Properties predicted by machine learning for known or invented materials (not first-principles results).

β-Ga2O3/β-Al0.25In0.5Ga1.25O3 grown on β-AlGaO3(−201) was studied in an ML model of a dielectric-dependent hybrid with spin–orbit coupling (remark: this method failed a lab check), where its E_v(β-Ga2O3) - E_v(β-Al0.25In0.5Ga1.25O3) equals -0.43 eV.
calcium stannate/BaxPb1−xTiO3 (x = 0.5) grown on SrTiO3(001) was studied in an ML model of a dielectric-dependent hybrid with spin–orbit coupling (remark: this method failed a lab check), where its E_v(CaSnO3) - E_v(Ba0.5Pb0.5TiO3) equals -1.85 eV.
lead titanate/NaTaxSb1−xO3 (x = 0.25) grown on NaSbO3(001) was studied in an ML model of a dielectric-dependent hybrid with spin–orbit coupling (remark: this method failed a lab check), where its E_v(PbTiO3) - E_v(NaTa0.25Sb0.75O3) equals 2.17 eV.
Within an ML model of a dielectric-dependent hybrid with spin–orbit coupling, BaHfxGe1−xO3 (x = 0.75)/strontium stannate grown on BaTiO3(001) (remark: this method failed a lab check) is found to have an E_v(BaHf0.75Ge0.25O3) - E_v(SrSnO3) of 0.37 eV.